Estimates from a network trained on simulations for materials that may not exist.

With ML-DD-RSH-CAM, we obtain for Va<sub>Tb</sub> in MgTb<sub>2</sub>S<sub>4</sub> (space group Fd-3m) (remark: further charges may be stable; 4f levels left out) a transition level above valence band (0/-1) of 1.55 eV.
With ML-r²SCAN+rVV10 with HSE06 band edges, we obtain for Va<sub>Be</sub> in BeBaTe<sub>2</sub> (space group I-42d) (remark: further charges may be stable) a transition level above valence band (0/-1) of 0.38 eV.
Calculations on Va<sub>Cu</sub> in FeInCu<sub>2</sub>Se<sub>4</sub> (space group I-4) with ML-DFT-HSE06 (remark: further charges may be stable) yield a transition level above valence band (0/-1) of 0.05 eV.
Calculations on H<sub>i</sub> in Cu<sub>2</sub>SiTe<sub>3</sub> (space group Cc) with ML-DFT-HSE06 (remark: further charges may be stable) yield a transition level above valence band (0/-1) of 0.13 eV.
Calculations on C<sub>P</sub> in YP<sub>5</sub> (space group P2<sub>1</sub>/m) with ML-r²SCAN with HSE06 band edges (remark: further charges may be stable) yield a transition level above valence band (0/-1) of 0.24 eV.
Calculations on Be vacancy in Be2GeSiAs4 (space group I-4) with ML-DD-RSH-CAM (remark: further charges may be stable) yield a transition level above valence band (0/-1) of 0.24 eV.
Calculations on Se<sub>Zn</sub> in ZnBe<sub>3</sub>Se<sub>4</sub> (space group P-43m) with ML-r²SCAN with HSE06 band edges (remark: further charges may be stable) yield a transition level above valence band (0/-1) of 2.29 eV.
With ML-DD-RSH-CAM, we obtain for F<sub>O</sub> in C<sub>18</sub>H<sub>32</sub>CdN<sub>6</sub>O<sub>8</sub> (space group C2) (remark: further charges may be stable) a transition level above valence band (0/-1) of 6.93 eV.
Calculations on N<sub>O</sub> in RuSn<sub>3</sub>Ti<sub>2</sub>O<sub>9</sub> (space group C2) with ML-r²SCAN with HSE06 band edges (remark: further charges may be stable) yield a transition level above valence band (0/-1) of 0.28 eV.
With ML-DFT-HSE06, we obtain for interstitial O in Na2O (space group Pn-3m) (remark: further charges may be stable) a transition level above valence band (0/-1) of 2.25 eV.
Calculations on Al<sub>Si</sub> in HgCu<sub>2</sub>SiTe<sub>2</sub>S<sub>2</sub> (space group C2) with ML-r²SCAN with HSE06 band edges (remark: further charges may be stable) yield a transition level above valence band (0/-1) of 0.03 eV.
Calculations on Li<sub>Zn</sub> in ZnP<sub>2</sub>S<sub>6</sub> (space group C2/c) with ML-r²SCAN with HSE06 band edges (remark: further charges may be stable) yield a transition level above valence band (0/-1) of 0.62 eV.